Task: estimate the ML-r2SCAN+rVV10 result for amorphous P70Al30 oxide (remark: a learned potential made the glass).
Answer: formation energy -2.6 eV/atom

Q: What does ML-r2SCAN+rVV10 give for amorphous Se43As29Al28 (remark: a learned potential made the glass)?
A: The formation energy is -0.6 eV/atom.

Task: estimate the ML-r2SCAN+rVV10 result for amorphous WO3-HfO2-K2O (molar ratio 48.3:36.8:14.9) (remark: a learned potential made the glass).
Answer: formation energy -2.8 eV/atom

Task: estimate the ML-r2SCAN+rVV10 result for amorphous Zr59Ni37Ta4 oxide (remark: a learned potential made the glass).
Answer: formation energy -3.1 eV/atom

Task: estimate the ML-r2SCAN+rVV10 result for amorphous Zn49Sn45W6 oxide (remark: a learned potential made the glass).
Answer: formation energy -1.7 eV/atom

Task: estimate the ML-r2SCAN+rVV10 result for amorphous B0.52Ga0.48O0.27N0.82 (remark: a learned potential made the glass).
Answer: formation energy -1.1 eV/atom

Q: What does ML-r2SCAN+rVV10 give for amorphous Sb4Si55Se41 (remark: a learned potential made the glass)?
A: The formation energy is -0.1 eV/atom.

Q: What does ML-r2SCAN+rVV10 give for amorphous Sn70Zn17Y13 oxide (remark: a learned potential made the glass)?
A: The formation energy is -2.0 eV/atom.

Q: What does ML-r2SCAN+rVV10 give for amorphous C70N14Si16 (3.176 g/cc) (remark: a learned potential made the glass)?
A: The formation energy is 0.3 eV/atom.

Q: What does ML-r2SCAN+rVV10 give for amorphous Al2O3-Y2O3-HfO2-ZrO2 (molar ratio 36.9:27:26.2:9.8) (remark: a learned potential made the glass)?
A: The formation energy is -3.6 eV/atom.

Q: What does ML-r2SCAN+rVV10 give for amorphous Ni42Bi33Pb25 oxide (remark: a learned potential made the glass)?
A: The formation energy is -1.3 eV/atom.

Task: estimate the ML-r2SCAN+rVV10 result for amorphous Sc2O3-Ta2O5-HfO2 (molar ratio 50.8:18.6:30.5) (remark: a learned potential made the glass).
Answer: formation energy -3.6 eV/atom